Machine-learning estimates, not calculations

Al(110)/Pt2Ge3(100) junction by ML-estimated r2SCAN+rVV10 -> separation work 2.8 J m-2
PaIr3(111)/SrTl(111) junction by ML-estimated r2SCAN+rVV10 -> separation work 3 J m-2